1. amorphous Sr0.9Zr0.1O1.1 on GaN: ML-r²SCAN with hybrid band edges (remark: a learned potential made the glass; this method failed a lab check) electron tunneling barrier 1.19 eV
2. AlO1.29N0.14 deposited on monolayer WS2: ML-r²SCAN with hybrid band edges (remark: a learned potential made the glass; this method failed a lab check) electron tunneling barrier 1.71 eV
3. Nb0.9Hf0.1O2.45 deposited on Si3Ge: ML-r²SCAN with hybrid band edges (remark: a learned potential made the glass; this method failed a lab check) electron tunneling barrier 0.37 eV
4. amorphous Ga0.6Zr0.4O1.24N0.31 on GaN: ML-r²SCAN with hybrid band edges (remark: a learned potential made the glass; this method failed a lab check) electron tunneling barrier 0.91 eV
5. Nb0.9Hf0.1O2.45 deposited on 3C-SiC: ML-r²SCAN with hybrid band edges (remark: a learned potential made the glass; this method failed a lab check) electron tunneling barrier 0.76 eV
6. Sn0.8Hf0.2O1.22N0.52 deposited on GaN: ML-r²SCAN with hybrid band edges (remark: a learned potential made the glass; this method failed a lab check) electron tunneling barrier -0.60 eV
7. Hf0.7Ga0.3O1.35N0.34 deposited on GaN: ML-r²SCAN with hybrid band edges (remark: a learned potential made the glass; this method failed a lab check) electron tunneling barrier 1.29 eV
8. Ti0.6Zr0.4O2 deposited on GaN: ML-r²SCAN with hybrid band edges (remark: a learned potential made the glass; this method failed a lab check) electron tunneling barrier 0.77 eV